Estimates, from a fitted model

# ML-estimated thermal conductivity [W/(m K)]; ML-estimated linear expansion coefficient [×10⁻⁶ K⁻¹]
ClS₃Sn, 1.25 19.9
TmCoSb, 2.38 12.1
Ta₂PtSe₆, 5.3 12.6
NaLaTe₂, 1.58 18.6
Ga2CuO4, 6.2 7.9
BeGeS₂, 8.2 11.8
LiBiTe₂, 0.70 23.8
YbTaSe₃, 1.28 12.6
RbMg5AgTe4Se2, 0.87 15.4
In₂Si₄O₁₁, 6.2 5.9
lithium pertechnetate, 2.77 39.7
Nd2Zn2Mo4Se17, 1.21 11.9
Eu₉Hf₃As₄Se₂₁, 0.71 13.3
Li8GeS5.95Se0.05, 2.81 21.2
LiFeCl₄ (#14), 1.92 24.8
Li₂ZrWO₆, 3.40 12.5